Surrogate-model predictions for real and hypothetical materials.

triclinic BaPdF5 (1 1 1) surface [P-1, no. 2] by ML-r²SCAN → ionization potential (IP) 7.01 eV
trigonal AlGeP (10-12) surface [P3m1, no. 156] by ML-r2SCAN+rVV10 → ionization potential (IP) 5.18 eV
HfC2N4 [Cmcm], (001) surface by ML-r²SCAN → ionization potential (IP) 6.58 eV
cubic AgTe4I3F24 (2 1 1) surface [Fm-3m, no. 225] by ML-r²SCAN → ionization potential (IP) 7.76 eV
trigonal InHfTaO6 (11-24) surface [P-31c, no. 163] by ML-r2SCAN+rVV10 → ionization potential (IP) 7.19 eV
tetragonal SrTiO3 (0 0 1) surface [P4mm, no. 99] by ML-r²SCAN → ionization potential (IP) 4.82 eV
monoclinic Li3Mg2USe6 (1 1 2) surface [C2/m, no. 12] by ML-r²SCAN → ionization potential (IP) 5.46 eV
Ba4TiSn3Si12O36 [P312], (0001) surface by ML-r²SCAN → ionization potential (IP) 3.90 eV
monoclinic Rb2MgBe2Si2H10 (1 1 1) surface [C2/c, no. 15] by ML-r²SCAN → ionization potential (IP) 4.12 eV
orthorhombic Pr2VO5 (2 1 0) surface [Pnma, no. 62] by ML-r²SCAN (remark: 4f levels left out) → ionization potential (IP) 3.90 eV
Cs3BiF6 [P21/c], (100) surface by ML-r²SCAN → ionization potential (IP) 5.71 eV
cubic Ca3ZnTe4 (1 1 1) surface [P-43m, no. 215] by ML-r2SCAN+rVV10 → ionization potential (IP) 5.04 eV